Approximate values from a learned model for materials that may not exist (not calculations).

Calculations on Cs2Cr2HPO10 (P32) with ML-DFT-r2SCAN yield a m*_DOS (electrons) of 16 m₀.
Calculations on CaMoGeO5 (C2/c) with ML-r2SCAN+U yield a m*_DOS (electrons) of 4 m₀.
With ML-r2SCAN+rVV10, we obtain for triclinic Na7CaSi8O7N9 (P1) a m*_DOS (electrons) of 0.5 m₀.
With ML-DFT-r2SCAN, we obtain for MgHgSi2As4 (I-4) a m*_DOS (electrons) of 0.10 m₀.
Calculations on triclinic C5H7N3O2 (P-1) with ML-r2SCAN+rVV10 yield a m*_DOS (electrons) of 6 m₀.
With ML-DFT-r2SCAN, we obtain for trigonal Ba2Ca2La3BiO16 (P-3m1) a m*_DOS (electrons) of 1.4 m₀.
With ML-r2SCAN+rVV10, we obtain for monoclinic Li3Zn3Mo2As5O23 (P21/m) a m*_DOS (electrons) of 6 m₀.
Calculations on tetragonal CsKLi2Se2 (P4mm) with ML-r2SCAN+rVV10 yield a m*_DOS (electrons) of 0.3 m₀.
Calculations on K3CaYZrP4O16 (I-4) with ML-DFT-r2SCAN yield a m*_DOS (electrons) of 12 m₀.
With ML-DFT-r2SCAN, we obtain for BaSrZr5N8 (P-1) a m*_DOS (electrons) of 0.8 m₀.
Calculations on tetragonal CuNbNpO6 (P42nm) with ML-DFT-r2SCAN yield a m*_DOS (electrons) of 9 m₀.
With ML-r2SCAN+rVV10, we obtain for monoclinic Na2HfI2Cl4 (C2/m) a m*_DOS (electrons) of 5 m₀.
Calculations on tetragonal TlBrF8 (P4/nmm) with ML-DFT-r2SCAN yield a m*_DOS (electrons) of 2.3 m₀.
Calculations on orthorhombic CsYbSiO4 (P212121) with ML-r2SCAN+rVV10 yield a m*_DOS (electrons) of 18 m₀.
Calculations on cubic KLi2Sb (Fm-3m) with ML-DFT-r2SCAN yield a m*_DOS (electrons) of 0.7 m₀.
Calculations on CsTaN2 (Fd-3m) with ML-DFT-r2SCAN yield a m*_DOS (electrons) of 1.0 m₀.
With ML-DFT-r2SCAN, we obtain for orthorhombic Mg6Sn2Si (Immm) a m*_DOS (electrons) of 0.5 m₀.
With ML-DFT-r2SCAN, we obtain for Na2CeYSe4 (P2/m) a m*_DOS (electrons) of 1.5 m₀.
With ML-DFT-r2SCAN, we obtain for Li2Ta2(P2O7)3 (P63/m) a m*_DOS (electrons) of 4 m₀.
With ML-r2SCAN+rVV10, we obtain for rhombohedral Zn3TiO2F6 (R-3m) a m*_DOS (electrons) of 8 m₀.
With ML-DFT-r2SCAN, we obtain for Hg2XeF6 (Cmce) a m*_DOS (electrons) of 0.6 m₀.
With ML-r2SCAN+rVV10, we obtain for orthorhombic Sr10TeP4Se3O5 (Ima2) a m*_DOS (electrons) of 1.3 m₀.
Calculations on Ba3CaO4 (Pm-3m) with ML-DFT-r2SCAN yield a m*_DOS (electrons) of 1.1 m₀.
With ML-DFT-r2SCAN, we obtain for Na3LiOs2O6 (P63/m) a m*_DOS (electrons) of 16 m₀.